{"compound": "barium titanate/YxBi1−xScO3 (x = 0.5) heterostructure, strained to SrTiO3 (001)", "method": "an ML model of a dielectric-dependent hybrid+SOC", "remark": "this method failed a lab check", "hole barrier from the first layer into the second [eV]": -0.83}
{"compound": "SrZrxSn1−xO3 (x = 0.75)/SrHfxSn1−xO3 (x = 0.25) heterostructure, strained to BiSc0.75Lu0.25O3 (001)", "method": "an ML model of a dielectric-dependent hybrid+SOC", "remark": "this method failed a lab check", "hole barrier from the first layer into the second [eV]": 0.06}
{"compound": "PbZrxSn1−xO3 (x = 0.5)/strontium stannate heterostructure, strained to SrSn0.75Ti0.25O3 (001)", "method": "an ML model of a dielectric-dependent hybrid+SOC", "remark": "this method failed a lab check", "hole barrier from the first layer into the second [eV]": 1.31}
{"compound": "PbHfxSn1−xO3 (x = 0.75)/potassium tantalate heterostructure, strained to CaZrO3 (001)", "method": "an ML model of a dielectric-dependent hybrid+SOC", "remark": "this method failed a lab check", "hole barrier from the first layer into the second [eV]": 0.82}
{"compound": "lead metastannate/lanthanum gallate heterostructure, strained to BiInO3 (001)", "method": "an ML model of a dielectric-dependent hybrid+SOC", "remark": "this method failed a lab check", "hole barrier from the first layer into the second [eV]": 0.49}
{"compound": "Sr0.5Pb0.5Zr0.5Sn0.5O3/SrSn0.75Ti0.25O3 on KTaO3(001)", "method": "an ML model of a dielectric-dependent hybrid+SOC", "remark": "this method failed a lab check", "hole barrier from the first layer into the second [eV]": 1.06}
{"compound": "β-AlxIn1−xGaO3 (x = 0.75)/β-(AlxGa1−x)2O3 (x = 0.625) heterostructure, strained to β-Ga2O3 (−201)", "method": "an ML model of a dielectric-dependent hybrid+SOC", "remark": "this method failed a lab check", "hole barrier from the first layer into the second [eV]": 0.34}
{"compound": "β-AlGaO3/β-AlxIn1−xGaO3 (x = 0.5) heterostructure, strained to β-Ga2O3 (−201)", "method": "an ML model of a dielectric-dependent hybrid+SOC", "remark": "this method failed a lab check", "hole barrier from the first layer into the second [eV]": -0.58}
{"compound": "β-(AlxGa1−x)2O3 (x = 0.625)/β-Al0.25In0.25Ga1.5O3 heterostructure, strained to β-Al1.25In0.25Ga0.5O3 (001)", "method": "an ML model of a dielectric-dependent hybrid+SOC", "remark": "this method failed a lab check", "hole barrier from the first layer into the second [eV]": -0.24}
{"compound": "PbZrxGe1−xO3 (x = 0.25)/potassium niobate heterostructure, strained to K0.5Ag0.5TaO3 (001)", "method": "an ML model of a dielectric-dependent hybrid+SOC", "remark": "this method failed a lab check", "hole barrier from the first layer into the second [eV]": 0.67}
{"compound": "strontium germanate/strontium stannate heterostructure, strained to SrTiO3 (001)", "method": "an ML model of a dielectric-dependent hybrid+SOC", "remark": "this method failed a lab check", "hole barrier from the first layer into the second [eV]": 0.82}
{"compound": "β-Al1.5In0.25Ga0.25O3/β-Al1.25In0.25Ga0.5O3 heterostructure, strained to β-Al0.25Ga1.75O3 (001)", "method": "an ML model of a dielectric-dependent hybrid+SOC", "remark": "this method failed a lab check", "hole barrier from the first layer into the second [eV]": -0.08}
{"compound": "BaSnxTi1−xO3 (x = 0.25)/calcium hafnate heterostructure, strained to BaSn0.25Ti0.75O3 (001)", "method": "an ML model of a dielectric-dependent hybrid+SOC", "remark": "this method failed a lab check", "hole barrier from the first layer into the second [eV]": 0.42}
{"compound": "BaxPb1−xTiO3 (x = 0.5)/sodium antimonate heterostructure, strained to PbZr0.25Ti0.75O3 (001)", "method": "an ML model of a dielectric-dependent hybrid+SOC", "remark": "this method failed a lab check", "hole barrier from the first layer into the second [eV]": 1.56}
{"compound": "β-Al0.5In0.5GaO3/β-Al0.25In0.25Ga1.5O3 on β-Ga2O3(010)", "method": "an ML model of a dielectric-dependent hybrid+SOC", "remark": "this method failed a lab check", "hole barrier from the first layer into the second [eV]": 0.20}
{"compound": "β-AlxIn1−xGaO3 (x = 0.75)/β-(AlxGa1−x)2O3 (x = 0.375) heterostructure, strained to β-Al1.25In0.5Ga0.25O3 (010)", "method": "an ML model of a dielectric-dependent hybrid+SOC", "remark": "this method failed a lab check", "hole barrier from the first layer into the second [eV]": -0.01}